These calculated values have been blurred a little, so none is exact.

Here the electron barrier from the lower sheet into the upper for a vertical W0.75Mo0.25Te2/WTeS heterostructure of monolayers is given by approximate r²SCAN+rVV10 with HSE06 band edges as about 0.7 eV.
Density functional theory with approximate r²SCAN puts the top of the highest hop in which the guest moves for vacancy-assisted diffusion of substitutional Sn on Sc sites in Sc2O3 (Ia-3, bixbyite, q=-2) at 2.59 eV.
The value we adopt for the approximate HSE shift of the band offsets (Al0.25Ga0.75As less GaAs) of the Al0.25Ga0.75As/GaAs(001) heterojunction with an interfacial Bi_As defect (1.56·10¹⁴ at./cm²) is 0.02 eV.
Modelling Te in place of Ge or Si at the interface of Ge on Si0.25Ge0.75(001) (1.59×10¹⁴ per cm²) (remark: the alloy is an ordered stand-in) with approximate r²SCAN, one finds that the segregation energy (from the interior of Ge) is about 0.0 eV.
In this work, the migration barrier (within the (0 0 1) plane) for migration of the N interstitial in WS2 (P6_3/mmc, bulk 2H, q=0, unpaired electrons: 1) at the approximate HSE level is 3.0 eV.
